Machine-learning estimates, not calculations

ML-r²SCAN+rVV10 run on Mo2C (101) (Pbcn) on a Na (111) (Im-3m) substrate finished: work of separation = 1.6 J/m²
ML-r²SCAN+rVV10 run on F-43m CdTe(100) on I-42d AgAlTe2(101) finished: work of separation = 0.5 J/m²
ML-r²SCAN+rVV10 run on NiTe2 (0001) (P-3m1) on a ZnSe (111)B (F-43m) substrate (remark: this method failed a lab check: work of separation) finished: work of separation = 0.5 J/m²
ML-r²SCAN+rVV10 run on interface between Be (0001) and MoSi2 (001) (remark: this method has passed no lab check, and failed one on pairs that react) finished: work of separation = 2.4 J/m²
ML-r²SCAN+rVV10 run on P-62m Pd2Si(0001) on F-43m GaN(111)B (remark: this method failed a lab check: work of separation) finished: work of separation = 3 J/m²
ML-r²SCAN+rVV10 run on I4/mmm TiGa3(001) on C2/m In2Si2O7(110) (remark: this method failed a lab check: work of separation) finished: work of separation = 2.1 J/m²
ML-r²SCAN+rVV10 run on Nb6C5 (11-1) (C2/m) on a SrY2O4 (100) (Pnma) substrate (remark: this method failed a lab check: work of separation) finished: work of separation = 1.1 J/m²
ML-r²SCAN+rVV10 run on P3121 IrGe4(0001) on P63/mmc Ti2AlC(0001) finished: work of separation = 4.3 J/m²
ML-r²SCAN+rVV10 run on P63/mmc Ti2AlC(0001) on P213 RuSi(110) (remark: this method failed a lab check: work of separation) finished: work of separation = 4.5 J/m²
ML-r²SCAN+rVV10 run on InSbS3 (001) (Pnma) on a BiOCl (001) (P4/nmm) substrate finished: work of separation = 0.2 J/m²
ML-r²SCAN+rVV10 run on Fd-3m NdPt2(100) on Pm-3n V3Ge(100) finished: work of separation = 3.8 J/m²
ML-r²SCAN+rVV10 run on SrRuO3 (010) (Pnma) on a ZnAl2O4 (110) (Fd-3m) substrate (remark: this method failed a lab check: work of separation) finished: work of separation = 1.6 J/m²
ML-r²SCAN+rVV10 run on LaCd (111) (Pm-3m) on a Cs2O (0001) (R-3m) substrate (remark: this method failed a lab check: work of separation) finished: work of separation = 0.6 J/m²
ML-r²SCAN+rVV10 run on BaAg2 (011) (Imma) on an IrO2 (100) (P42/mnm) substrate finished: work of separation = 2.3 J/m²
ML-r²SCAN+rVV10 run on Pbam Y4C5(100) on P4/mmm MnIr(110) finished: work of separation = 2.4 J/m²
ML-r²SCAN+rVV10 run on Pnma IrGe(011) on Fm-3m ScAs(100) finished: work of separation = 1.4 J/m²
ML-r²SCAN+rVV10 run on Fm-3m HoTe(100) on F-43m GaP(100) (remark: this method failed a lab check: work of separation) finished: work of separation = 1.2 J/m²
ML-r²SCAN+rVV10 run on P-3m1 PdTe2(0001) on C2/m Ni3Sn4(001) finished: work of separation = 1.2 J/m²
ML-r²SCAN+rVV10 run on Fm-3m Ag(110) on Fd-3m LaNi2(110) finished: work of separation = 2.3 J/m²
ML-r²SCAN+rVV10 run on P21/c SrBiO3(010) on Pm-3m Mg3NF3(100) finished: work of separation = 1 J/m²
ML-r²SCAN+rVV10 run on interface between V (110) and RhSi (110) (remark: this method has passed no lab check, and failed one on pairs that react) finished: work of separation = 4.3 J/m²
ML-r²SCAN+rVV10 run on AuZn (100) (Pm-3m) on a PdCu3 (110) (Pm-3m) substrate finished: work of separation = 3.4 J/m²
ML-r²SCAN+rVV10 run on interface between Hf (0001) and C-terminated W2C (110) (remark: this method has passed no lab check, and failed one on pairs that react) finished: work of separation = 4.8 J/m²
ML-r²SCAN+rVV10 run on I4/mcm Ta2Ni(101) on F-43m CdS(110) (remark: this method failed a lab check: work of separation) finished: work of separation = 2.4 J/m²
ML-r²SCAN+rVV10 run on Tl (10-10) (P63/mmc) on a TiAl (110) (P4/mmm) substrate finished: work of separation = 1.6 J/m²
ML-r²SCAN+rVV10 run on Nb (110) (Im-3m) on a Pt (110) (Fm-3m) substrate finished: work of separation = 5.6 J/m²
ML-r²SCAN+rVV10 run on interface between Bi (0001) and K-terminated KMgF3 (001) (remark: this method failed a lab check: a work of adhesion's change between two substrates) finished: work of separation = 0.2 J/m²
ML-r²SCAN+rVV10 run on Ni3Sn4 (001) (C2/m) on a BaTe2 (101) (I4/mcm) substrate (remark: this method failed a lab check: work of separation) finished: work of separation = 1 J/m²
ML-r²SCAN+rVV10 run on Ti2GaC (0001) (P63/mmc) on a NaMgF3 (001) (Pnma) substrate (remark: this method failed a lab check: work of separation) finished: work of separation = 1.2 J/m²
ML-r²SCAN+rVV10 run on LaB6 (111) (Pm-3m) on a MoP (0001) (P-6m2) substrate finished: work of separation = 3.8 J/m²
ML-r²SCAN+rVV10 run on Pm-3m LiTl(100) on Imma BaAg2(011) finished: work of separation = 1 J/m²
ML-r²SCAN+rVV10 run on Fm-3m ZrC(100) on Cmcm ScGe(010) finished: work of separation = 1.8 J/m²